{"formula": "amorphous Ge42Si13Te45", "xc": "ML-r2SCAN meta-GGA", "remark": "a learned potential made the glass", "static relative permittivity": 22.2}
{"formula": "triclinic HgOF", "sg": "P-1, no. 2", "xc": "ML-r2SCAN meta-GGA", "B0 [GPa]": 35.0}
{"formula": "monoclinic Sn4Co4Fe4Ti4As7N(100) surface", "sg": "P2_1/m, no. 11", "xc": "ML-r2SCAN meta-GGA", "surface energy σ [J m⁻²]": 0.88}
{"formula": "cubic Pb3Sr", "sg": "Pm-3m, no. 221", "xc": "ML-r2SCAN meta-GGA", "B0 [GPa]": 39.5}
{"formula": "Ag2BaS2(0001) (P-3m1) contacted by scandium diboride (11-20) (P6/mmm)", "xc": "ML-r²SCAN+rVV10 with HSE06 band edges", "remark": "this method failed a lab check", "φBn [eV]": 0.06}
{"formula": "dizirconium silicide contact to zinc oxide (0001)", "xc": "ML-r2SCAN meta-GGA", "interface energy [J m⁻²]": -4.33}
{"formula": "calcium pyroniobate (110) (Fd-3m)/GeAsSe(001) (Pnna) interface", "xc": "ML-r²SCAN+rVV10 with HSE06 band edges", "valence band lineup (Ca2Nb2O7 measured from GeAsSe) [eV]": 0.12}
{"formula": "hexagonal CuSc2Ba3Ge6(10-10) surface", "sg": "P6_3, no. 173", "xc": "ML-r2SCAN meta-GGA", "E_vac − EF [eV]": 2.52}